Learned estimates of DFT results for real and hypothetical materials (not calculations):

B3O9Ra3Y [R-3], (11-20) surface plane, from the bulk band edges / ML-DFT-HSE06 / ionisation energy: 4.6 eV
CuO3Ta [C2/m], (1 0 -3) surface plane / ML-r²SCAN+rVV10 / ionisation energy: 5.5 eV
tetragonal GeO2 (101) covered by orthorhombic OsAs2 (010), coincidence cell 2 / ML-r²SCAN+rVV10 with HSE06 band edges / valence band offset ΔE_v (positive if lower in GeO2): 2.0 eV
SnSr2 [Pnma], V(Sr), under the most favorable growth conditions for the defect / ML-r²SCAN with HSE06 band edges (remark: further charges may be stable) / formation energy for E_F in the middle of the band gap: 1.3 eV
amorphous S oxynitride with 12% N / ML-DFT-r2SCAN (remark: a learned potential made the glass) / estimated E_gap (incl. tail states): 3.4 eV
La3Ge5B2Mo [P321], (10-10) surface / an ML model of the study of adsorption in HSE06 (starting from r²SCAN+rVV10's structures) / oxygen adsorption energy calculated with the HSE06 hybrid functional: -1.3 eV
Rb3NbSe4 [Pnma], C on Se's site / ML-DFT-HSE06 (remark: further charges may be stable) / acceptor ionization energy (0/-): 1.7 eV
Sr3Sb2PSe9 [P21/c] / ML-DFT-r2SCAN / r2SCAN electronic dielectric constant: 7.6
TiIr3/AlGaSb2 (001) interface / ML-DFT-r2SCAN / interface energy E_int: 0.7 J/m²
tetragonal FeNi (001)/trigonal CaSb2O6 (10-12) stack, coincidence cell 3 / ML-r²SCAN+rVV10 with HSE06 band edges (remark: this method failed a lab check) / electron Schottky barrier: 0.5 eV
Ca2CeO4 [Pbam], (1 1 1) surface plane / ML-DFT-r2SCAN / ionisation energy: 4.7 eV
Ga5MgNi2 [Immm] / ML-DFT-r2SCAN / formation energy: -0.2 eV atom⁻¹
stack of two MoAg2S4 monolayers / ML-r²SCAN+rVV10 (remark: this method failed a lab check) / work of separation: 0.25 J/m²
Au4CaMg [C2/m], migration of the Mg vacancy, path: the easiest / ML-r²SCAN on a learned potential's paths / migration barrier E_m: 1.0 eV
In0.5Ga0.5As0.8125P0.1875–In0.0625Al0.5625Ga0.375As0.4375Sb0.5625 heterointerface, (110) orientation, at the in-plane lattice constant of GaSb / ML-HSE06 + spin-orbit coupling (remark: this method failed a lab check) / conduction band offset ΔE_c (positive if lower in In0.5Ga0.5As0.8125P0.1875): 1.0 eV
KNbO3/Ba0.5Sr0.5ZrO3 on SrHf0.5Ge0.5O3(001) / an ML model of a dielectric-dependent hybrid + spin-orbit coupling (remark: this method failed a lab check) / valence band offset ΔE_v (positive if lower in Ba0.5Sr0.5ZrO3): 0.4 eV